Machine-learning estimates (not first-principles results)

ML-r2SCAN+rVV10 gives monoclinic cesium aluminum sulfide (CsAlS$_2$) (space group C2/c, No. 15) a F$_{vib}$(600 K) of -155 meV atom⁻¹.